Estimates for ideal, clean interfaces

[ML-estimated r2SCAN+rVV10] Pnma IrSi(010) on Fd-3m Ag2MoO4(111) (remark: this method failed a lab check: work of separation): ideal work of separation (W_sep) = 1.5 J/m²
[ML-estimated r2SCAN+rVV10] cubic CsAu(100)/loellingite FeAs2(101): ideal work of separation (W_sep) = 1 J/m²
[ML-estimated r2SCAN+rVV10] hexagonal LaCu2(10-11)/tetragonal Sr3Ti2O7(001) (remark: this method failed a lab check: work of separation): ideal work of separation (W_sep) = 1.2 J/m²
[ML-estimated r2SCAN+rVV10] cubic ScPt3(100)/tetragonal InGaP2(100) [zincblende (110)] (remark: this method failed a lab check: work of separation): ideal work of separation (W_sep) = 2.8 J/m²
[ML-estimated r2SCAN+rVV10] trigonal Ni2In3(0001)/hexagonal PtSb(10-10): ideal work of separation (W_sep) = 1.6 J/m²
[ML-estimated r2SCAN+rVV10] fcc Au(111)/chalcopyrite ZnSnSb2(110) (remark: this method failed a lab check: work of separation): ideal work of separation (W_sep) = 1.5 J/m²
[ML-estimated r2SCAN+rVV10] monoclinic Ni3Sn4(001)/tetragonal Ta2Ni(101): ideal work of separation (W_sep) = 3.6 J/m²
[ML-estimated r2SCAN+rVV10] face-centered cubic Ni(110)/cubic FeSi(110) (remark: this method failed a lab check: work of separation): ideal work of separation (W_sep) = 4.4 J/m²
[ML-estimated r2SCAN+rVV10] cubic YIr2(111)/monoclinic NbAs2(001): ideal work of separation (W_sep) = 3.5 J/m²
[ML-estimated r2SCAN+rVV10] CsCl-type SmRh(100)/C49 ZrSi2(010): ideal work of separation (W_sep) = 4.8 J/m²
[ML-estimated r2SCAN+rVV10] P63/mmc Sm(0001) on P63mc ZnO(10-10) (remark: this method failed a lab check: work of separation): ideal work of separation (W_sep) = 2.6 J/m²
[ML-estimated r2SCAN+rVV10] tetragonal Ba2Nb5O9(001)/cubic Yb(100): ideal work of separation (W_sep) = 1.9 J/m²
[ML-estimated r2SCAN+rVV10] cubic AlAs(110)/tetragonal BaZrN2(001): ideal work of separation (W_sep) = 0.7 J/m²
[ML-estimated r2SCAN+rVV10] Im-3m Nb(110) on Pm-3n Nb3Au(111): ideal work of separation (W_sep) = 4.1 J/m²
[ML-estimated r2SCAN+rVV10] Cmc21 MoP2(111) on F-43m ZnTe(111)B (remark: this method failed a lab check: work of separation): ideal work of separation (W_sep) = 0.8 J/m²
[ML-estimated r2SCAN+rVV10] CoAl(110)/C(111) (diamond type) stack (remark: this method failed its lab check): separation work = 1.8 J/m²
[ML-estimated r2SCAN+rVV10] D03 LaMg3(100)/hexagonal Hf(0001): ideal work of separation (W_sep) = 2.3 J/m²
[ML-estimated r2SCAN+rVV10] P63/mmc AuSn(10-11) on Fm-3m HfN(100): ideal work of separation (W_sep) = 2 J/m²
[ML-estimated r2SCAN+rVV10] tetragonal Ta2Ni(110)/hexagonal Sr(10-10): ideal work of separation (W_sep) = 2.3 J/m²
[ML-estimated r2SCAN+rVV10] Sn(100)/ZrO2(101) (tetragonal zirconia type) stack (remark: this method failed a lab check: a work of adhesion's change between two substrates): separation work = 0.5 J/m²
[ML-estimated r2SCAN+rVV10] cubic CsBr(110)/rhombohedral KLaS2(10-14): ideal work of separation (W_sep) = 0.4 J/m²
[ML-estimated r2SCAN+rVV10] cubic SnTe(110)/cubic InSb(100): ideal work of separation (W_sep) = 0.5 J/m²
[ML-estimated r2SCAN+rVV10] cubic Fe4N(111)/tetragonal CoPt(100): ideal work of separation (W_sep) = 4.9 J/m²
[ML-estimated r2SCAN+rVV10] Pm-3n Mo3Ga(110) on Fm-3m Pd(100): ideal work of separation (W_sep) = 4.8 J/m²